Machine-learning estimates, not calculations

| Formula | Case | Theory | Migration barrier [eV] |
|---|---|---|---|
| fluorite-type CoSi₂ | migration of the Zr_Si–Vac_Si pair | surrogate r²SCAN | 2.11 |
| rutile SnO₂ | diffusion of interstitial carbon, 2- charge state | surrogate r²SCAN | 1.67 |
| bixbyite Y₂O₃ | diffusion of interstitial nitrogen, 3+ charge state | ML-predicted HSE06 | 1.01 |
| tetragonal SnO | diffusion of interstitial copper, 2+ charge state | ML-estimated r²SCAN | 0.64 |